1. tetragonal CuAu(101) deposited on tetragonal HgCdTe2(001) [zincblende (100)]: ML-r2SCAN+rVV10 with HSE06 band edges (remark: this method failed a lab check) Ec − EF at the interface -0.20 eV